# Surrogate-model predictions for possibly hypothetical materials (not simulated directly)

compound	symmetry	case	theory	remark	(0/-1) defect level above the top of the valence band [eV]
ordered Ga0.875Al0.125P	F-43m	substitutional Mg on the Al site	ML-r2SCAN with HSE06 band edges	further charges may be stable	0.06
BeZn2Se3	Cmc21	substitutional Al on the Zn site	ML-r2SCAN+rVV10 with HSE06 band edges	further charges may be stable	3.06
RbNbTe2	P-6m2	Li on Nb's site	ML-HSE06	further charges may be stable	0.41
La2Ca2O5	C2/m	substitutional Mn on the La site	ML-DD-RSH-CAM	further charges may be stable	2.70
BeO	P63mc	H in an interstitial position	ML-HSE06	further charges may be stable	5.67
ordered ZnGe0.5Si0.5P2	I-4	P vacancy	ML-HSE06	further charges may be stable	1.16
ordered CdTe0.75Se0.25	P-43m	substitutional Pt on the Cd site	ML-DD-RSH-CAM	further charges may be stable	1.49
MgTi2O10P2	P21/c	substitutional Li on the Mg site	ML-HSE06	further charges may be stable	1.01
tetragonal KBH4	-	H vacancy	ML-HSE06	further charges may be stable	6.16
Al3Ba3Ge2SbO14	P321	substitutional Ga on the Ge site	ML-HSE06	further charges may be stable	1.16
Al3Li2NaTeS5	C2	Al vacancy	ML-HSE06	further charges may be stable	1.67
GeSe2	Fdd2	substitutional N on the Se site	ML-DD-RSH-CAM	further charges may be stable	1.23